# Output of a DFT surrogate for real and hypothetical materials (not calculations)

Compound, Theory, Remark, Mass density ρm [g cm⁻³]
amorphous Bi45Pb40Co15 oxide, ML-r2SCAN+rVV10, a learned potential made the glass, 8.1